Estimates, from a fitted model

Columns: ML-estimated Debye temperature [kelvin]; ML-estimated total thermal conductivity [W/(m K)]; ML-estimated enthalpy of formation [eV per atom]; ML-estimated bulk modulus [GPa]; ML-estimated volume per atom [Å³]
Zr6C5: 620 32.5 -1.04 200 14.0
Y6RhSb2: 240 2.95 -0.86 64 27
GdMnHg: 200 7.3 -0.36 61 22
In0.8Al1.2Bi [P63/mmc]: 150 19.0 0.00 44 27
SrGaP: 320 3.03 -0.84 52 24
Sn2SiSe4: 180 0.73 -0.46 24 27
Pr0.98La0.02N: 390 4.09 -1.64 140 17.3
Rb2ZnSnS4 [I-42m]: 200 1.07 -1.10 23 27
CeB4Fe4: 570 8.7 -0.44 200 10.4
CoAl0.79Cd0.21Ge: 410 18.0 -0.29 130 14.7
SrIn3: 190 21.7 -0.40 39 28
Co0.85Fe0.15O: 490 5.6 -1.33 170 9.9
VGaAu2 [Fm-3m]: 160 11.7 -0.16 140 15.7
Li0.88Nb3O0.6B3.4: 650 36.5 -0.95 230 10.8
PrSn2Pd [Cmcm]: 230 14.9 -0.85 80 24
La3Ni4Sn13: 240 18.6 -0.49 78 23
GdCdBi: 180 1.37 -0.65 52 28
NiH4N2O8: 370 1.77 -0.68 27 9.6
Mg5In4Pd5: 250 59 -0.57 80 18.2
Pb1.73Bi0.27Pd: 160 13.6 -0.27 75 24
Rh0.86Pt0.14: 430 120 -0.01 270 14.0
SrGa0.74Al0.26Ge: 270 10.8 -0.55 51 25
LaNi2Sb1.21Ge0.79: 290 13.8 -0.74 100 18.8
Sm0.95Gd0.05MgIn: 280 1.85 -0.49 56 26
HfRuGe: 350 12.5 -0.84 200 16.2
Lu2Na2TeAu2O10: 330 1.94 -1.92 110 12.9
DyLiLa: 160 9.2 -0.01 29 31
CaRu4Sn12 [Im-3]: 260 3.20 -0.26 100 22
YBe13: 1000 59 -0.18 110 9.5
GdGePd2 [Fm-3m]: 210 8.5 -0.91 120 17.9
YPd2Si: 280 9.4 -0.99 130 17.3
Ni0.09Au0.91: 170 110 0.03 170 16.4